crystal	space group	functional	mean electron mass [m_e]
F2O3Ti2	No. 71	ML-r2SCAN	1.35